A fitted model's guesses for real and hypothetical materials (not first-principles results)

We ran ML-r2SCAN+rVV10 on melt-quenched amorphous Ge57Te7Se36 (at.%) (remark: a learned potential made the glass) and found that its dens. is 4.96 g/cm^3. When amorphous Si₁₇.₇Zr₁₁.₆Y₄.₈O₆₅.₉ is calculated with ML-r2SCAN+rVV10 (remark: a learned potential made the glass), the dens. is 3.75 g/cm^3. When a-Fe57Cr15B28 (at.%) is calculated with ML-r2SCAN meta-GGA (remark: a learned potential made the glass), the dens. is 7.04 g/cm^3. When melt-quenched amorphous (ZrO2)0.895(Ta2O5)0.055(Al2O3)0.05 is calculated with ML-r2SCAN+rVV10 (remark: a learned potential made the glass), the dens. is 5.68 g/cm^3. We ran ML-r2SCAN+rVV10 on melt-quenched amorphous Mg36Ga31Te20S13 (at.%) (remark: a learned potential made the glass) and found that its dens. is 4.11 g/cm^3. When melt-quenched amorphous (Ta2O5)0.62(Nb2O5)0.29(La2O3)0.09 is calculated with ML-r2SCAN+rVV10 (remark: a learned potential made the glass), the dens. is 6.45 g/cm^3. We ran ML-r2SCAN meta-GGA on melt-quenched amorphous Mo74Zn11N15 (at.%) (remark: a learned potential made the glass) and found that its dens. is 9.36 g/cm^3. We ran ML-r2SCAN+rVV10 on amorphous Ga45Si26Co24Nb5 oxide (remark: a learned potential made the glass) and found that its dens. is 4.18 g/cm^3. We ran ML-r2SCAN+rVV10 on amorphous In78Ge9N7Hf6 oxide (remark: a learned potential made the glass) and found that its dens. is 6.72 g/cm^3. We ran ML-r2SCAN+rVV10 on amorphous Al20Se80 (remark: a learned potential made the glass) and found that its dens. is 4.01 g/cm^3. We ran ML-r2SCAN meta-GGA on a-Fe79Co11B10 (at.%) (remark: a learned potential made the glass) and found that its dens. is 7.62 g/cm^3. We ran ML-r2SCAN+rVV10 on melt-quenched amorphous (MgO)0.958(Al2O3)0.042 (remark: a learned potential made the glass) and found that its dens. is 2.94 g/cm^3. When melt-quenched amorphous Pb52Se16S32 (at.%) is calculated with ML-r2SCAN+rVV10 (remark: a learned potential made the glass), the dens. is 7.08 g/cm^3. We ran ML-r2SCAN+rVV10 on amorphous Pt59P41 oxide (remark: a learned potential made the glass) and found that its dens. is 5.54 g/cm^3. When amorphous In56Sn26Hf18 oxide is calculated with ML-r2SCAN+rVV10 (remark: a learned potential made the glass), the dens. is 7.29 g/cm^3. We ran ML-r2SCAN meta-GGA on amorphous Ca84Ta10Al6 (remark: a learned potential made the glass) and found that its dens. is 2.19 g/cm^3.